Machine-learning estimates, not calculations

formula	symmetry	case	theory	result
rutile GeO2	P42/mnm	F on O's site next to Mo on Ge's site	estimated HSE06	binding energy (attraction positive) for F_O(+1) + Mo_Ge(+1) → F_O–Mo_Ge(+2) -0.4 eV
polar orthorhombic HfO2	-	Ag on Hf's site next to Al on Hf's site	ML-estimated HSE06	binding energy (positive if they attract) (Ag_Hf(-3) + Al_Hf(-1) → Ag_Hf–Al_Hf(-4)) -0.04 eV
SiGe, ordered as zinc blende (the real alloy is random)	-	complex of F at an interstitial site and a single Ni atom replacing Si at nearest-neighbour separation	estimated HSE06	binding energy of the neutral pair 1.04 eV
ZB GaAs	-	Al on the Ga site paired with substitutional Te on the As sublattice	ML-HSE06	reaction energy gain for Al_Ga(0) + Te_As(+1) → Al_Ga–Te_As(+1) -0.01 eV